ML-r²SCAN predicts that AgPd4PtSb (space group #2) has a ΘD of 248 K.
ML-r²SCAN gives Ag6Al5Mg (space group #65) an Im ε_inter at ħω = 5 eV of 2.7.
ML-r²SCAN predicts that Ba2Zn6Rh3 (space group P-62m) has a solar-weighted absorptance of an optically thick sample of 39 %.
ML-r²SCAN predicts that Rb2GaSb2 (space group Ibam) has a magnetic moment per atom of 0.00 Bohr magnetons per atom.